Surrogate-model predictions (not calculations).

When Cs2GeI2At4 in I4/mmm is calculated with ML-r2SCAN+rVV10, the effective mass of holes is 0.64 mₑ. When SrV6Bi3O14 in Cc is calculated with ML-r2SCAN+U, the effective mass of holes is 6.8 mₑ. When RbK2Fr3Sb2 in R-3m is calculated with ML-r2SCAN+rVV10, the effective mass of holes is 1.44 mₑ. We ran ML-r2SCAN+rVV10 on BeTmRbSe3 in Cmcm and found that its effective mass of holes is 0.63 mₑ. When thallium chlorate in R3m is calculated with ML-DFT (r2SCAN), the effective mass of holes is 2.18 mₑ. We ran ML-DFT (r2SCAN) on V2Ba3LiO9 in Cmcm and found that its effective mass of holes is 5.1 mₑ. When CsIF6 in R-3 is calculated with ML-DFT (r2SCAN), the effective mass of holes is 16.3 mₑ. When HfZnLa2S6 in P2_1/m is calculated with ML-DFT (r2SCAN), the effective mass of holes is 0.79 mₑ. We ran ML-DFT (r2SCAN) on RbMg(HPO4)(H2PO4)·H2O in P-1 and found that its effective mass of holes is 14.6 mₑ. We ran ML-DFT (r2SCAN) on Cd2Sm2SbPO2 in P4mm and found that its effective mass of holes is 0.37 mₑ. When CsCaMn2Br7 in P23 is calculated with ML-r2SCAN+U+rVV10, the effective mass of holes is 8.4 mₑ. We ran ML-r2SCAN+rVV10 on C5H5CuN4 in Pca2_1 and found that its effective mass of holes is 5.5 mₑ. We ran ML-DFT (r2SCAN) on Na2LiCaPoH6Rh in P-1 and found that its effective mass of holes is 1.27 mₑ. When CaMnO2Br in C2/m is calculated with ML-r2SCAN+U, the effective mass of holes is 4.7 mₑ. When SiPN3 in Cc is calculated with ML-r2SCAN+rVV10, the effective mass of holes is 1.95 mₑ. When FeNpBa2Te2O4 in P3 is calculated with ML-r2SCAN+U, the effective mass of holes is 2.04 mₑ. We ran ML-HSE06 with spin-orbit coupling where it matters, averaged at 300 K, over all directions on In2PbO4 in Pnma (carriers: holes) and found that its average effective mass of holes with the HSE06 hybrid functional is 1.90 mₑ. When NaLiSb2Se4 in Imma is calculated with ML-r2SCAN+rVV10, the effective mass of holes is 0.41 mₑ. We ran ML-r2SCAN+rVV10 on C6H2O2Fe2Br2 in P-1 and found that its effective mass of holes is 22.0 mₑ. We ran ML-r2SCAN+rVV10 on RbScS2 in R-3m and found that its effective mass of holes is 0.74 mₑ. We ran ML-DFT (r2SCAN) on Zn2BO2(OH) in Cm and found that its effective mass of holes is 2.36 mₑ. When Ni4Ga2Cs2P3O9F13 in P1 is calculated with ML-r2SCAN+U, the effective mass of holes is 17.4 mₑ. We ran ML-DFT (r2SCAN) on Nb2O14Se3 in Pna2_1 and found that its effective mass of holes is 14.9 mₑ. When Rb2Dy2Sn3O9 in P2 is calculated with ML-r2SCAN+rVV10, without spin-orbit coupling, averaged at 300 K, over all directions, the avg. mh* is 1.50 mₑ. When Ac2TiO5 in Pnma is calculated with ML-DFT (r2SCAN), the effective mass of holes is 2.96 mₑ. When GaYb3LiBr6F3 in P2_1 is calculated with ML-r2SCAN+rVV10, the effective mass of holes is 48 mₑ. When SnIr2Nb2Ge in Pm is calculated with ML-DFT (r2SCAN), the effective mass of holes is 0.71 mₑ. When RuBa2H6 in Fm-3m is calculated with ML-DFT (r2SCAN), the effective mass of holes is 16.2 mₑ. We ran ML-r2SCAN+U on Co2TlO4 in P2/m and found that its effective mass of holes is 1.14 mₑ. We ran ML-DFT (r2SCAN) on ScZnON in Pca2_1 and found that its effective mass of holes is 1.52 mₑ. When Zn7S2O18H10 in P-1 is calculated with ML-DFT (r2SCAN), the effective mass of holes is 5.5 mₑ. We ran ML-r2SCAN+rVV10 on AlCdAgTe3 in C222_1 and found that its effective mass of holes is 0.66 mₑ.